Estimates, from a fitted model

Each compound, then its ML-estimated direct gap [eV]
Mg5V4Se11S4 is 1.28
CsBiTe2 is 0.97
CS is 4.48
KInO2 is 4.38
Si9H4N3O2F is 3.41
LaSBr is 3.76
monoclinic Lu6Mg3O13 [C2/m] is 5.53
LaMoN3 is 1.91
HoCr6C9N19 is 2.62
Zr2NiPb2Se7 is 0.86
WRe0.02Se1.98 is 1.57
C2HLi0.8Na0.2O2 is 4.44
Na2CdO2 is 2.97
K5Ti6AgSe27 is 1.39
Zr0.12Hf1.88N2Se is 2.64
monoclinic Tl2In2TeO3 [C2/c] is 1.66